{"compound": "Zr₅N₆", "space_group": "C2/m", "system": "(101̄)-oriented surface", "method": "ML-DFT (PBEsol)", "surface energy per unit area [J/m2]": 1.38}
{"compound": "amorphous Si₂₇.₇La₈.₈O₅₃.₄N₁₀.₂", "method": "ML-r2SCAN+rVV10", "remark": "a learned potential made the glass", "Young's modulus [GPa]": 86}